Machine-learning estimates for materials that may not exist (not simulated directly)

ML-r2SCAN run on Pd2AgIr in P21/m finished: absorption of a small sphere in water (400 to 700 nm) = 13.6 μm²/μm³